Estimated by a model fitted to DFT

Q: What does estimated r2SCAN+rVV10 give for a hexagonal Zr$_{5}$Si$_{3}$(0001)/orthorhombic Pd$_{3}$Te$_{2}$(110) junction?
A: The ideal work of separation is 3.76 J/m2.

Task: estimate the estimated r2SCAN+rVV10 result for a cubic Sc$_{3}$InN(110)/rhombohedral LaAlO$_{3}$(10$\bar{1}$4) junction (remark: this method failed a lab check: work of separation).
Answer: ideal work of separation 1.64 J/m2

Task: estimate the estimated r2SCAN+rVV10 result for Fm-3m TiC(100) on P4/mmm TaRu(110).
Answer: ideal work of separation 3.79 J/m2

Q: What does estimated r2SCAN+rVV10 give for a cubic Mo$_{3}$Si(111)/cubic Mo$_{3}$Ge(111) junction?
A: The ideal work of separation is 5.54 J/m2.

Task: estimate the estimated r2SCAN+rVV10 result for a tetragonal Y$_{2}$BiO$_{2}$(103)/rhombohedral RbErO$_{2}$(10$\bar{1}$4) junction (remark: this method failed a lab check: work of separation).
Answer: ideal work of separation 0.91 J/m2

Task: estimate the estimated r2SCAN+rVV10 result for a tetragonal Cs$_{2}$HgO$_{2}$(001)/orthorhombic Zn$_{2}$SnO$_{4}$(001) [spinel (100)] junction.
Answer: ideal work of separation 1.07 J/m2

Task: estimate the estimated r2SCAN+rVV10 result for Ccce AuSn4(010) on Pm-3m ScPd3(100).
Answer: ideal work of separation 2.67 J/m2

Task: estimate the estimated r2SCAN+rVV10 result for a rhombohedral MoS$_{2}$(0001)/tetragonal InGaP$_{2}$(100) [zincblende (110)] junction.
Answer: ideal work of separation 0.29 J/m2

Task: estimate the estimated r2SCAN+rVV10 result for a fcc Pd(100)/orthorhombic CaBr$_{2}$(010) junction (remark: this method failed a lab check: work of separation).
Answer: ideal work of separation 0.84 J/m2

Task: estimate the estimated r2SCAN+rVV10 result for a tetragonal Hf$_{2}$Ge(112)/cubic Sc$_{3}$InN(111) junction.
Answer: ideal work of separation 3.06 J/m2

Task: estimate the estimated r2SCAN+rVV10 result for an antiperovskite K$_{3}$OI(100)/hexagonal Si$_{3}$N$_{4}$(10$\bar{1}$0) junction.
Answer: ideal work of separation 2.26 J/m2

Task: estimate the estimated r2SCAN+rVV10 result for a cubic CoSi$_{2}$(111)/fcc Pd(100) junction.
Answer: ideal work of separation 4.09 J/m2

Q: What does estimated r2SCAN+rVV10 give for a rhombohedral As(0001)/trigonal MgBr$_{2}$(0001) junction (remark: this method failed a lab check: work of separation)?
A: The ideal work of separation is 0.26 J/m2.

Task: estimate the estimated r2SCAN+rVV10 result for a tetragonal BiOBr(001)/X$_{1}$-La$_{2}$SiO$_{5}$(10$\bar{1}$) junction.
Answer: ideal work of separation 0.3 J/m2

Q: What does estimated r2SCAN+rVV10 give for a cubic Ir(111)/rhombohedral KNdTe$_{2}$(10$\bar{1}$4) junction (remark: this method failed a lab check: work of separation)?
A: The ideal work of separation is 1.62 J/m2.

Q: What does estimated r2SCAN+rVV10 give for an orthorhombic IrSi(011)/α2-Ti$_{3}$Al(10$\bar{1}$0) junction?
A: The ideal work of separation is 4.07 J/m2.

Task: estimate the estimated r2SCAN+rVV10 result for a pyrochlore Bi$_{2}$Ir$_{2}$O$_{7}$(100)/cubic FeSi(110) junction (remark: this method failed a lab check: work of separation).
Answer: ideal work of separation 2.41 J/m2

Task: estimate the estimated r2SCAN+rVV10 result for Pt(001) on top of SiO$_{2}$(110) (rutile type) (remark: this method failed a lab check: a work of adhesion's change between two substrates).
Answer: ideal work of separation 0.95 J/m2

Q: What does estimated r2SCAN+rVV10 give for an orthorhombic SrH$_{2}$(100)/tetragonal KrF$_{2}$(101) junction?
A: The ideal work of separation is 5.24 J/m2.

Q: What does estimated r2SCAN+rVV10 give for an α-V$_{2}$C(010)/cubic LaPd$_{3}$(111) junction?
A: The ideal work of separation is 3.14 J/m2.

Task: estimate the estimated r2SCAN+rVV10 result for Ce(001) on B-ended ScB2(11−21) (aluminium diboride structure) (remark: this method has passed no lab check, and failed one on pairs that react).
Answer: ideal work of separation 3.69 J/m2

Task: estimate the estimated r2SCAN+rVV10 result for Ni(111) on top of zircon-structured ScPO$_{4}$(100) (remark: this method failed a lab check: a work of adhesion's change between two substrates).
Answer: ideal work of separation 0.85 J/m2

Task: estimate the estimated r2SCAN+rVV10 result for Bi(0001) on MoO2(100) (tugarinovite structure) (remark: this method has passed no lab check, and failed one on pairs that react).
Answer: ideal work of separation 0.57 J/m2

Task: estimate the estimated r2SCAN+rVV10 result for Pmmn RuB2(110) on Pnma NdScO3(100) (remark: this method failed a lab check: work of separation).
Answer: ideal work of separation 2.08 J/m2